A fitted model's guesses for materials that may not exist (not simulated directly)

crystal & symmetry & system & theory & result \\
\hline
orthorhombic Ba3SrPtBi2 & Immm, #71 & - & ML-r2SCAN+rVV10 & effective hole mass 0.59 m0 \\
orthorhombic Ge3ZrO8 & Pmmm, #47 & temperature: 300 & ML-r2SCAN & r2SCAN-BTE orientationally averaged lattice thermal conductivity at 300 K in the isotopically pure limit 21.4 W/m·K \\